Approximate values from a learned model for real and hypothetical materials (not calculations)

When a (11-20) slab of Bi3AsSe6 [R3m] is calculated with ML-BEEF-vdW, on RPBE's structures, the adsorption energy of O by BEEF-vdW is 1.17 eV. We ran ML-r²SCAN on YCoZn4 [P-6m2] and found that its resistivity at 300 K is 42.5 μΩ cm. We ran an ML model of an optimally tuned hybrid with spin-orbit coupling on CdBe3S4 [I-42m] and found that its predicted band gap is 4.65 eV. We ran ML-r²SCAN on ScFeGa2 [Pnma] and found that its plasma frequency is 1.74 eV. When Ti(O2)(SO4)·7H2O [P-1] is calculated with ML-r2SCAN+U+rVV10, the predicted band gap is 3.68 eV. When a (110) slab of Cs2KLaH4F2 [I4/mmm] is calculated with ML-r²SCAN, the ionization potential is 3.77 eV. We ran ML-r2SCAN+rVV10 on the Re(10-10)/single-layer GaTe contact and found that its unrelaxed work of separation is 1.98 J/m². When amorphous gallium-silicon-arsenic-sulfur (5 at.% Ga, 21 at.% Si, 64 at.% As and 10 at.% S) is calculated with ML-r2SCAN+D3 (remark: a learned potential made the glass), the formation energy is -0.12 eV/atom. When AlAs(110) covered by Sc3In is calculated with ML-r2SCAN with HSE06 band edges (remark: this method failed a lab check), the electron barrier is 0.52 eV. We ran ML-r²SCAN on the (10-12) surface of TiAs [P63/mmc] and found that its work function is 3.66 eV. We ran ML-r2SCAN+rVV10 on a-Ti17.2Ta11.8Al2.9O68.2 (remark: a learned potential made the glass) and found that its Young's modulus is 107 GPa. We ran ML-r2SCAN+rVV10 on amorphous tungsten-silicon (12 at.% W and 88 at.% Si, 2.564 g/cc) (remark: a learned potential made the glass) and found that its formation energy is 0.26 eV/atom. When the Cu(100)/single-layer GeSe contact is calculated with ML-r2SCAN+rVV10 with HSE06 band edges (remark: this method failed a lab check), the electron barrier is 0.81 eV. When a β-(Al0.125Ga0.875)2O3/β-Al0.75In0.5Ga0.75O3 heterostructure, strained to β-In0.25Ga1.75O3 (010) is calculated with an ML model of a dielectric-dependent hybrid + spin-orbit coupling (remark: this method failed a lab check), the hole barrier from the first layer into the second is 0.03 eV. We ran ML-r²SCAN on Ga13Rh3 [Pm-3m] and found that its bulk modulus is 99 GPa. When Pd23Al12 [P-1] is calculated with ML-r²SCAN, the formation energy is -0.80 eV per atom.